- Sr5O(PO4)3 (space group P6_3/m): ML-PBE0 estimated band gap 4.20 eV
- GdMoC2 (space group Pnma), neutral missing carbon atom (V_C), C-rich limit: ML-r2SCAN meta-GGA formation energy 0.44 eV
- Eu2Cl3F13 (10-1) surface (space group P-1): ML-r2SCAN meta-GGA surface formation energy 0.17 J m⁻²
- Pt2ZnHf (101) surface (space group P4/mmm): ML-r2SCAN meta-GGA surface formation energy 1.73 J m⁻²